These calculated values have been blurred a little, so none is exact.

The approximate DFT-HSE06 data give the binding energy (positive if they attract) (between neutral defects) for a H interstitial defect neighboring In substituting for Hf in baddeleyite-type HfO2 as 4.89 eV.
Using approximate DFT-HSE06, we find that the binding energy (positive if they attract) (between neutral defects) for an O interstitial defect neighboring P substituting for Ge in zinc-blende Si0.5Ge0.5 (compositionally ordered alloy) is about 0.10 eV.
For a system consisting of Ga on Si's site next to interstitial Ni in diamond cubic Si (Fd-3m), the approximate DFT-HSE06 binding energy (positive if they attract) (between neutral defects) is about 0.3 eV.
For an O interstitial neighboring Si substituting for Hf in monoclinic HfO2, approximate DFT-HSE06 gives the binding energy (positive if they attract) (between neutral defects) as about 0.4 eV.
The predicted binding energy (positive if they attract) (between neutral defects) for Nb substituting for W neighboring N substituting for S in 2H-WS2, using approximate DFT-HSE06, is about 0.39 eV.
In approximate DFT-HSE06, the binding energy (positive if they attract) (between neutral defects) associated with Li on Zn's site next to N on O's site in InGaZnO4 (P2/m, an ordered alloy) is 0.30 eV.
For the binding energy (positive if they attract) (between neutral defects) for an Al-site vacancy neighboring N substituting for O in rhombohedral LaAlO3 (R-3c), the approximate DFT-HSE06 value is about 4.13 eV.
In this work, the binding energy (positive if they attract) (between neutral defects) for Zr substituting for Y neighboring Ge substituting for Y in cubic Y2O3 at the approximate DFT-HSE06 level is about 2.77 eV.
Next is Ge substituting for Ga neighboring As substituting for N in GaN, where approximate DFT-HSE06 puts the binding energy (positive if they attract) (between neutral defects) at about -0.19 eV.
For the binding energy (positive if they attract) (between neutral defects) for K on Sn's site next to K on Sn's site in α-SnO (P4/nmm), the approximate DFT-HSE06 value is -0.51 eV.
This section concerns O substituting for S neighboring C substituting for S in molybdenite (MoS2) (P63/mmc) (remark: C_S–O_S(0) has its parts in two layers), whose binding energy (positive if they attract) (between neutral defects) in approximate DFT-HSE06 is about -0.29 eV.
The approximate DFT-HSE06 data give the binding energy (positive if they attract) (between neutral defects) for a H interstitial defect neighboring a Ti-site vacancy in anatase TiO2 (I41/amd) (remark: the host may rearrange around v_Ti–H_i(0); the host may rearrange around v_Ti(0)) as about 2.2 eV.
As for Mg substituting for In neighboring Ge substituting for In in cubic In2O3, the binding energy (positive if they attract) (between neutral defects) with approximate DFT-HSE06 comes out at 2.21 eV.
System: Al on Zn's site next to interstitial H in InGaZnO4 (P2/m, an ordered alloy); functional: approximate DFT-HSE06; binding energy (positive if they attract) (between neutral defects): -0.11 eV.
The approximate DFT-HSE06 binding energy (positive if they attract) (between neutral defects) for Cl on O's site next to Na on Zn's site in wurtzite ZnO (P63mc) (remark: a level of Na_Zn may be missing) is about 3.57 eV.
With the approximate DFT-HSE06 functional, the binding energy (positive if they attract) (between neutral defects) for Na substituting for Cu neighboring Cl substituting for O in cubic Cu2O (Pn-3m) works out to about 0.5 eV.
Note on F on O's site next to F on O's site in Si2N2O (Cmc21) (remark: the host may rearrange around F_O(0)): binding energy (positive if they attract) (between neutral defects) with approximate DFT-HSE06 is about 2.23 eV.
